Learned estimates of DFT results for materials that may not exist (not simulated directly)

ML-r²SCAN+U gives triclinic calcium cobalt aluminum oxide Ca₃CoAlO₆ [#2] an electron effective mass of 10.6 electron masses.
ML-r²SCAN+rVV10 predicts that tetragonal magnesium cadmium selenide Mg₄CdSe₅ [#82] has an electron effective mass of 0.215 electron masses.
ML-DFT (r2SCAN) gives monoclinic Pb₅Tc₅Br₃O₂₀F₂ [#12] an electron effective mass of 5.8 electron masses.
ML-r²SCAN+rVV10 gives RbLaZnAg2Se4 [P-1] an electron effective mass of 0.30 electron masses.
ML-r²SCAN+U predicts that triclinic SrMnNbAs₂O₈ [#2] has an electron effective mass of 5.3 electron masses.
ML-HSE06 with spin-orbit coupling where it matters, over all directions gives tetragonal InFe₇Si₇Te₈As₈Ru [#82] an electron effective mass of 1.40 electron masses.
ML-DFT (r2SCAN) predicts that HfGeO4 [I41/a] has an electron effective mass of 0.95 electron masses.
ML-DFT (r2SCAN) predicts that monoclinic Pt₃Tb₆Rb₂K₄O₁₈ [#7] has an electron effective mass of 5.0 electron masses.
ML-r²SCAN+rVV10 gives monoclinic S₁₅H₁₀F₃NO₂ [#4] an electron effective mass of 5.4 electron masses.
ML-r²SCAN+rVV10 gives triclinic C₁₄H₈N₆S₂ [#2] an electron effective mass of 4.3 electron masses.
ML-DFT (r2SCAN) predicts that monoclinic TbSrIO₆ [#4] has an electron effective mass of 0.76 electron masses.
ML-r²SCAN+rVV10 gives triclinic CsSeO₃ [#2] an electron effective mass of 3.0 electron masses.
ML-DFT (r2SCAN) gives monoclinic Hg₆EuLi₁₂Fr₄O₁₄ [#5] an electron effective mass of 1.57 electron masses.
ML-r²SCAN+rVV10 predicts that orthorhombic intermetallic CsNa₂Bi [#59] has an electron effective mass of 0.106 electron masses.
ML-r²SCAN+rVV10 gives triclinic InCdHgAgS₄ [#1] an electron effective mass of 0.131 electron masses.
ML-r²SCAN+U gives rhombohedral V₃O₅Ga [#155] an electron effective mass of 5.3 electron masses.
ML-DFT (r2SCAN) predicts that FrTl2HgF5 [Pmc21] has an electron effective mass of 0.86 electron masses.
ML-r²SCAN+U gives orthorhombic cesium tungsten oxide Cs₂W₂O₇ [#64] an electron effective mass of 3.9 electron masses.
ML-r²SCAN+rVV10 gives orthorhombic Cl [#64] an electron effective mass of 2.60 electron masses.
ML-r²SCAN+rVV10 predicts that cubic SrInBF₆ [#212] has an electron effective mass of 1.00 electron masses.
ML-HSE06 with spin-orbit coupling where it matters, over all directions gives monoclinic In₂Ag₂GeSe₆ [#9] an electron effective mass of 0.170 electron masses.
ML-r²SCAN+rVV10 gives rhombohedral calcium hafnium oxide Ca₂Hf₇O₁₆ [#148] an electron effective mass of 3.4 electron masses.
ML-HSE06 with spin-orbit coupling where it matters, over all directions predicts that monoclinic indium bismuth sulfide In₃BiS₆ [#11] has an electron effective mass of 0.58 electron masses.
ML-r²SCAN+rVV10 predicts that CsNdHgSe3 [Cmcm] has an electron effective mass of 0.277 electron masses.